Surrogate-model predictions

In0.5Ga0.5As, with In and Ga in alternate (001) planes (the real alloy is mostly random), interstitial Fe atoms, q = 0 by ML-estimated r2SCAN → diffusion barrier 0.34 eV
zinc-blende GaAs [F-43m], nearest-neighbor pair of a sulfur atom occupying an arsenic site and lanthanum on the gallium site by ML-HSE06 → complex binding energy, La_Ga(0) + S_As(+1) → La_Ga–S_As(+1) 0.37 eV
hafnon, HfSiO4, nearest-neighbour configuration of Cd occupying one Si site and Y on the Hf sublattice by ML-HSE06 (remark: shallow levels aren't counted) → (0/-1) level measured from the valence band maximum 0.85 eV
rutile (TiO2), I_O-V_Ti complex by ML-estimated HSE06 → binding energy (attraction positive) for I_O(+1) + v_Ti(0) → I_O–v_Ti(+1) 2.08 eV
h-BN [P63/mmc], Be_i defect as a nearest neighbour of Hf at a site normally held by B by ML-predicted HSE06 (remark: shallow levels aren't counted) → position of the +3/+1 level above the VBM 1.77 eV
InGaZnO4 [P2/m], substitutional Zr on the Ga site with Re substituting for Ga as its nearest neighbour, an ordered alloy by surrogate HSE06 (remark: shallow levels aren't counted) → position of the +2/+1 level above the VBM 2.52 eV
Si [Fd-3m], interstitial Cu in charge state +2, diamond-cubic by surrogate HSE06 → kinetic barrier to long-range diffusion 0.38 eV
cubic In2O3, interstitial Ni atom and an extra Cl atom between lattice sites on neighbouring sites by ML-estimated HSE06 → binding energy with the Fermi level at mid-gap -0.5 eV
4H-SiC, C vacancy beside In in place of one C atom by ML-predicted HSE06 (remark: shallow levels aren't counted) → +2/+1 thermodynamic level (from VBM) 0.82 eV
germanium, first-neighbour pair formed by P at a site normally held by Ge and S substituting for Ge by ML-HSE06 → energy released by the reaction P_Ge(+1) + S_Ge(0) + 2 e⁻ → P_Ge–S_Ge(-1) 0.94 eV
wurtzite GaN, S_N substitution paired with interstitial Be by surrogate HSE06 → binding energy in the neutral charge state -0.38 eV
zinc-blende ZnTe, nearest-neighbour pair of the Zn vacancy and a single Re atom replacing Zn by ML-estimated HSE06 (remark: shallow levels aren't counted) → thermodynamic charge transition level (+1/0) from the valence band 0.07 eV
bromellite (BeO), interstitial C beside a Zn_Be substitution by surrogate HSE06 → binding energy (positive if they attract) (Fermi level at the valence band's top) -1.38 eV
AlN, S on the N site paired with a N vacancy, q = 0, wurtzite by ML-predicted r2SCAN → energy barrier for diffusion (excluding formation) 5.13 eV
monoclinic HfO2, Be_Hf-Be_i pair by surrogate HSE06 → stabilization energy of the pair in Be_Hf(-2) + Be_i(+2) → Be_Hf–Be_i(0) 2.59 eV
α-Al2O3, Mn_i defect directly beside an extra Cu atom between lattice sites by ML-predicted HSE06 → binding energy with pair and constituents neutral 2 eV
A-La2O3, Ni_La substitution beside molybdenum on the lanthanum site by estimated HSE06 → neutral-state association energy 3.12 eV
TiSi2, F_int, C54 by surrogate r2SCAN → migration barrier 0.84 eV
α-quartz SiO2, vacant Si site adjacent to the C_i defect by surrogate HSE06 → charge-conserving binding energy for v_Si(-4) + C_i(0) → v_Si–C_i(-4) 2.36 eV
cubic BAs, single Mg atom replacing B paired with Ge on the B sublattice at nearest-neighbour distance by ML-HSE06 → binding energy (positive if they attract) (Fermi level at the valence band's top) 0.27 eV
rutile SnO2 [P42/mnm], Sb_Sn-Si_O complex by surrogate HSE06 → binding energy of the pair in charge state +5 -0.85 eV
GeO2, mobile interstitial Mo with charge +2, rutile by ML-predicted r2SCAN → diffusion barrier 1.47 eV
diamond, Mg substituting C and migrating via a C vacancy with charge -3 by ML-predicted r2SCAN → migration barrier 7.41 eV
monoclinic ZrO2, complex of Cl replacing an O atom and P on the O site by estimated HSE06 → energy released by the reaction Cl_O(0) + P_O(-1) → Cl_O–P_O(-1) 0.44 eV
monoclinic Ga2O3, nearest-neighbor pair of Li substituting for Ga and As on the O site by estimated HSE06 (remark: shallow levels aren't counted) → energy of the -1/-2 transition above the valence band top 3.41 eV
tungstenite (WS2) [P63/mmc], complex of silicon on the tungsten site and an extra, interstitial fluorine atom by surrogate HSE06 → energy released by the reaction Si_W(0) + F_i(-1) → Si_W–F_i(-1) 0.38 eV
zinc-blende ZnS, substitutional Cd on the Zn site and one Cl atom in place of a host S atom on neighbouring sites by surrogate HSE06 → neutral binding energy 0.16 eV
HfZrO4 [Pc], Sr on the Hf site paired with the Hf vacancy, an ordered alloy by surrogate HSE06 → binding energy (positive if they attract) (Sr_Hf(0) + v_Hf(0) → Sr_Hf–v_Hf(0)) 1.74 eV
Si2N2O [Cmc21], interstitial iron diffusion, orthorhombic, charge +3 by ML-HSE06 → migration barrier 0.7 eV
MgO [Fm-3m], interstitial Cr diffusion, rock-salt, charge +2 by ML-estimated r2SCAN → migration barrier 0.8 eV
zinc-blende InP, mobile interstitial O in charge state -2 by ML-predicted HSE06 → migration barrier 1.82 eV
cuprite Cu2O, nearest-neighbor pair of a vacant O site and Sr at a Cu site by estimated HSE06 (remark: shallow levels aren't counted) → +1/-1 thermodynamic level (from VBM) 1.71 eV